Within ML-r2SCAN, Rh4Sc3 in I4/mmm is found to have a predicted band gap of 0.0 eV.